Calculated results with some random noise added

{"compound": "monoclinic HfO2", "system": "Mg on Hf's site next to Zr on Hf's site", "method": "approximate HSE06", "binding energy for all-neutral constituents [eV]": -0.76}